Estimates for ideal, clean interfaces

crystal  theory  remark  result
film of cubic SrPd₂(110) on L10 NbIr(110)  surrogate r2SCAN+rVV10  -  work per unit area to separate the interface into two free surfaces 3.3 J/m²
Im-3m W(110) on Pmn21 Cu2MgSiSe4(010)  surrogate r2SCAN+rVV10  this method failed a lab check: work of separation  work per unit area to separate the interface into two free surfaces 1.8 J/m²
film of cubic LaRh₂(100) on ZrSi2-type HfGe₂(001)  surrogate r2SCAN+rVV10  -  work per unit area to separate the interface into two free surfaces 3.1 J/m²
Pnma SrSnO3(001) on Fm-3m PbS(110)  surrogate r2SCAN+rVV10  -  work per unit area to separate the interface into two free surfaces 1.1 J/m²
film of hexagonal TaSi₂(101̄1) on tetragonal Nb₅Ge₃(110)  surrogate r2SCAN+rVV10  -  work per unit area to separate the interface into two free surfaces 3.8 J/m²
film of cubic MgAg(110) on cubic Nb₃Al₂C(110)  surrogate r2SCAN+rVV10  -  work per unit area to separate the interface into two free surfaces 2.3 J/m²
film of cubic LaNi₂(100) on cubic SrO(100)  surrogate r2SCAN+rVV10  this method failed a lab check: work of separation  work per unit area to separate the interface into two free surfaces 1.3 J/m²
film of fcc Al(100) on cubic Pd₃Sn(110)  surrogate r2SCAN+rVV10  -  work per unit area to separate the interface into two free surfaces 4 J/m²
film of hexagonal Mg(0001) on hexagonal Hf₅Al₃N(101̄0)  surrogate r2SCAN+rVV10  -  work per unit area to separate the interface into two free surfaces 2 J/m²
film of rhombohedral Al₂O₃(0001) on rhombohedral RbHoS₂(0001)  surrogate r2SCAN+rVV10  -  work per unit area to separate the interface into two free surfaces 0.5 J/m²
Pm-3m HfIr3(100) on P3121 Te(10-10)  surrogate r2SCAN+rVV10  this method failed a lab check: work of separation  work per unit area to separate the interface into two free surfaces 3.4 J/m²
CoAl(110) on top of LaInO₃(100)  surrogate r2SCAN+rVV10  this method failed a lab check: a work of adhesion's change between two substrates  reversible work per unit area to separate the interface into two free surfaces 2.1 J/m²
film of tetragonal FePt(001) on tetragonal Cr₅B₃(101)  surrogate r2SCAN+rVV10  -  work per unit area to separate the interface into two free surfaces 5.8 J/m²
F-43m VFeSb(100) on F-43m LiAlSi(100)  surrogate r2SCAN+rVV10  -  work per unit area to separate the interface into two free surfaces 3.1 J/m²
film of cubic LaS(100) on rhombohedral RbDyO₂(101̄1)  surrogate r2SCAN+rVV10  this method failed a lab check: work of separation  work per unit area to separate the interface into two free surfaces 0.9 J/m²
film of orthorhombic Ru₂Si(010) on rhombohedral LaAlO₃(101̄4)  surrogate r2SCAN+rVV10  this method failed a lab check: work of separation  work per unit area to separate the interface into two free surfaces 1.7 J/m²
film of orthorhombic ZrSi(010) on triclinic Nb₂Se₉(001)  surrogate r2SCAN+rVV10  this method failed a lab check: work of separation  work per unit area to separate the interface into two free surfaces 0.9 J/m²
film of rhombohedral InF₃(101̄4) on SiC(111)A (F4̄3m)  surrogate r2SCAN+rVV10  -  work per unit area to separate the interface into two free surfaces 3 J/m²
film of orthorhombic Cs₂S₃(110) on orthorhombic Ag₂BaSnS₄(010)  surrogate r2SCAN+rVV10  -  work per unit area to separate the interface into two free surfaces 0.4 J/m²
film of L12 ScRh₃(100) on monoclinic Y₂SiO₅(111̄)  surrogate r2SCAN+rVV10  this method failed a lab check: work of separation  work per unit area to separate the interface into two free surfaces 1.4 J/m²
film of rhombohedral KNdTe₂(101̄4) on cubic SiC₂N₄(100)  surrogate r2SCAN+rVV10  -  work per unit area to separate the interface into two free surfaces 0.7 J/m²
film of rhombohedral Bi₄Se₃(0001) on orthorhombic Sr₃As₄(010)  surrogate r2SCAN+rVV10  this method failed a lab check: work of separation  work per unit area to separate the interface into two free surfaces 0.6 J/m²
film of fcc Ag(111) on antiperovskite Sr₃BiN(100)  surrogate r2SCAN+rVV10  this method failed a lab check: work of separation  work per unit area to separate the interface into two free surfaces 1 J/m²
Pmmn RuB2(110) on Fm-3m CaF2(110)  surrogate r2SCAN+rVV10  this method failed a lab check: work of separation  work per unit area to separate the interface into two free surfaces 1 J/m²
Al(001) on top of CoSi₂(110)  surrogate r2SCAN+rVV10  this method has passed no lab check, and failed one on pairs that react  reversible work per unit area to separate the interface into two free surfaces 2.7 J/m²
P-31m Ta2N(0001) on Pm-3m TmIn3(110)  surrogate r2SCAN+rVV10  -  work per unit area to separate the interface into two free surfaces 3.2 J/m²
film of tetragonal SrTiN₂(001) on cubic Cu₃VS₄(100)  surrogate r2SCAN+rVV10  -  work per unit area to separate the interface into two free surfaces 1.4 J/m²
film of hexagonal AlN(0001)A on hexagonal GaS(0001)  surrogate r2SCAN+rVV10  -  work per unit area to separate the interface into two free surfaces 0.6 J/m²
film of tetragonal Mo₅Ge₃(101) on L10 NbIr(101)  surrogate r2SCAN+rVV10  -  work per unit area to separate the interface into two free surfaces 4.3 J/m²
film of antiperovskite Ti₃InN(111) on fcc Ni(100)  surrogate r2SCAN+rVV10  -  work per unit area to separate the interface into two free surfaces 4.8 J/m²
film of bcc Nb(110) on cubic NbC(100)  surrogate r2SCAN+rVV10  -  work per unit area to separate the interface into two free surfaces 4 J/m²
film of cubic BaSnO₃(100) on chalcopyrite CuAlTe₂(110)  surrogate r2SCAN+rVV10  -  work per unit area to separate the interface into two free surfaces 1.4 J/m²